Machine-learning estimates, not calculations

hcp Tl(0001) with a monoclinic Co₂Al₉(011) overlayer
functional: ML-estimated r²SCAN+rVV10
work of separation: 1.3 J m⁻²

cubic FeNi₃(111) with a hexagonal LiPd(101̄0) overlayer
functional: ML-estimated r²SCAN+rVV10
work of separation: 3.4 J m⁻²

hexagonal MgB₂(101̄1) with an α-Pa(110) overlayer
functional: ML-estimated r²SCAN+rVV10
work of separation: 3.4 J m⁻²

cubic MgS(100) with a β′-TaRu(110) overlayer
functional: ML-estimated r²SCAN+rVV10
remark: this method failed a lab check: work of separation
work of separation: 1.6 J m⁻²